ML-DFT (r2SCAN) predicts that rhombohedral Ti4Nb3SnTe4O2 (R-3m) has a predicted energy band gap of 0.0 eV.

ML-HSE06 with spin–orbit coupling gives the junction between Ga0.875In0.125As and In0.375Ga0.625As0.3125P0.6875 on a (001) GaAs substrate (remark: this method failed a lab check) a CBM of the second layer relative to the first layer of 0.2 eV.

ML-r2SCAN+rVV10 predicts that monoclinic IrPtSnSiBi (P2_1) has a heat of formation of -0.4 eV/atom.

ML-DFT (r2SCAN) predicts that crystalline W3Pt on a-Al2O3 (remark: a learned potential made the glass; this method failed a lab check) has an eWF of 4.6 eV.

an ML model of a dielectric-dependent hybrid with spin–orbit coupling gives the junction between BiSc0.5Al0.5O3 and KNb0.5Ta0.5O3 on a (001) La0.5Bi0.5Al0.5Sc0.5O3 substrate (remark: this method failed a lab check) a CBM of the second layer relative to the first layer of -0.8 eV.

ML-DFT (r2SCAN) predicts that melt-quenched amorphous Fe84B13Ta3 (remark: a learned potential made the glass) has a ρ of 7.9 g/cm3.

ML-DFT (r2SCAN) predicts that CaAu4Co2 (I4/mmm) has a ħω_p of 4.0 eV.

ML-r2SCAN and r2SCAN+rVV10 gives AgScZrSe4 (Imma) a static εr of 27.

ML-DFT (r2SCAN) gives trigonal AlNbMn4 (P-3m1) a predicted energy band gap of 0.0 eV.

an ML model of a dielectric-dependent hybrid with spin–orbit coupling predicts that the junction between PbSn0.5Hf0.5O3 and PbSn0.75Zr0.25O3 on a (001) SrZr0.25Hf0.75O3 substrate (remark: this method failed a lab check) has a VBM of the first layer relative to the second layer of 0.1 eV.

ML-r2SCAN+rVV10 with HSE06 band edges predicts that Fm-3m NaBr(110) on Fm-3m CaTe(100) has a VBM of the film relative to the substrate of -2.8 eV.

ML-DFT (r2SCAN) predicts that melt-quenched amorphous Y73Al27 (remark: a learned potential made the glass) has an energy of formation from the elements of -0.1 eV/atom.

ML-DFT (r2SCAN) gives tetragonal LiAg6Cd (P4/mmm) a ħω_p of 7.7 eV.

ML-DFT (r2SCAN) gives Pd3Ag2Ga8 (P2/m) a heat of formation of -0.2 eV/atom.

ML-r2SCAN with HSE06's shift predicts that glassy 56Al2O3–44Lu2O3 (mol%) (remark: a learned potential made the glass; this method failed a lab check) has a predicted Tauc gap energy ET of 5.5 eV.

ML-r2SCAN+U gives triclinic MgNb2(PO4)2(OH)2 (P-1) a hole eff. mass of 7 m_e.

ML-r2SCANh predicts that rhombohedral aluminum orthoborate (AlBO3) (R-3c) has a static εr of 8.

ML-r2SCAN+rVV10 predicts that glassy 55.9HfO2–24.2Al2O3–19.9SiO2 (mol%) (remark: a learned potential made the glass) has a Young's modulus of 136 GPa.

ML-r2SCAN+rVV10 predicts that glassy 29.9Y2O3–54.5ZrO2–15.6MgO (mol%) (remark: a learned potential made the glass) has a ρ of 5.1 g/cm3.

ML-r2SCAN, quasi-harmonic to first order gives cubic AlHf3O2 (Pn-3m) a mean linear thermal expansion coefficient at room temperature from r2SCAN of 8 10⁻⁶/K.

ML-r2SCAN+rVV10 with HSE06 band edges predicts that Rh(111) on top of Si-terminated La2SiO5(010) has an n-SBH of 2.7 eV.

ML-GW (G0W0 from r2SCAN) gives Al5Si5Ag3Te2S12 (I-4) a predicted energy band gap of 2.9 eV.

ML-r2SCAN+rVV10 predicts that amorphous Sn61Ga28Ti11 oxide (remark: a learned potential made the glass) has a ρ of 6.0 g/cm3.

ML-DFT (PBEsol) gives rhombohedral Si2BAs3Au2 (R-3) a compression modulus of 82 GPa.